Estimated by a model fitted to DFT

At the estimated hybrid DFT (HSE06) level, Cl on O's site next to Ga on Al's site in rhombohedral LaAlO3 (R-3c) shows a complex binding energy (positive = bound) for neutral defects of 0.16 eV.
At the estimated hybrid DFT (HSE06) level, the Be_B–W_B complex in h-BN shows a complex binding energy (positive = bound) for (Be_B-W_B) (q = -2) formed from Be_B (q = -1) + W_B (q = -1) of -0.33 eV.
According to surrogate hybrid DFT (HSE06), the Cd_Ge–Co_i complex in rutile GeO2 (P4_2/mnm, #136) has a complex binding energy (positive = bound) for (Cd_Ge-Co_i) (q = -1) formed from Cd_Ge (q = -2) + Co_i (q = +1) of 1.24 eV.
According to ML-predicted hybrid DFT (HSE06), Ga on Si's site next to P on Si's site in 3C-SiC (F-43m) has a complex binding energy (positive = bound) for Fermi level at the valence band maximum of 0.26 eV.
At the ML-hybrid DFT (HSE06) level, Sn on Al's site next to interstitial H in α-Al2O3 (R-3c) (remark: shallow levels aren't counted) shows a (-1/-2) double acceptor level above the valence band of 6.6 eV.
According to ML-hybrid DFT (HSE06), the Cu_Hf–Se_O complex in baddeleyite-type HfO2 (remark: shallow levels aren't counted) has a (+1/-1) transition level above the valence band of 2.22 eV.
At the ML-estimated hybrid DFT (HSE06) level, the As_N–La_Ga complex in wurtzite GaN shows a complex binding energy (positive = bound) for (As_N-La_Ga) (q = 0) formed from As_N (q = 0) + La_Ga (q = 0) of -0.29 eV.
According to ML-estimated hybrid DFT (HSE06), Mo on Al's site next to a vacancy of N in wurtzite AlN (P63mc) has a complex binding energy (positive = bound) for (Mo_Al-V_N) (q = -1) formed from Mo_Al (q = -1) + V_N (q = 0) of 3.1 eV.
According to surrogate hybrid DFT (HSE06), the Sn_C–F_i complex in cubic diamond (C) has a complex binding energy (positive = bound) for neutral defects of 1.04 eV.
According to ML-hybrid DFT (HSE06), Ga on Si's site next to Nb on Si's site in beta-Si3N4 (P63/m) has a complex binding energy (positive = bound) for (Ga_Si-Nb_Si) (q = 0) formed from Ga_Si (q = -1) + Nb_Si (q = +1) of 0.69 eV.
At the ML-estimated hybrid DFT (HSE06) level, Be on Al's site next to Sr on Al's site in zinc-blende AlAs (F-43m) shows a complex binding energy (positive = bound) for neutral defects of 0.99 eV.
According to ML-estimated hybrid DFT (HSE06), the Ge_Be–Sc_Be complex in bromellite (BeO) (remark: shallow levels aren't counted) has a (-2/-3) triple acceptor level above the valence band of 8.74 eV.
At the surrogate hybrid DFT (HSE06) level, the Na_In–Co_i complex in cubic InP (F-43m, #216) shows a complex binding energy (positive = bound) for (Na_In-Co_i) (q = -1) formed from Na_In (q = -2) + Co_i (q = +1) of 1.04 eV.
According to ML-hybrid DFT (HSE06), the C_O–Si_La complex in hexagonal La2O3 (P-3m1, #164) (remark: shallow levels aren't counted) has a (+5/+3) transition level above the valence band of 2.78 eV.
According to ML-predicted hybrid DFT (HSE06), Ag on Ti's site next to F on O's site in anatase TiO2 (I41/amd) (remark: shallow levels aren't counted) has a (0/-2) transition level above the valence band of 1.6 eV.
At the surrogate hybrid DFT (HSE06) level, the Si_Zr–C_i complex in ZrHfO4 (Pc, #7) (long-range-ordered alloy) shows a complex binding energy (positive = bound) for (Si_Zr-C_i) (q = +2) formed from Si_Zr (q = 0) + C_i (q = +2) of 2.42 eV.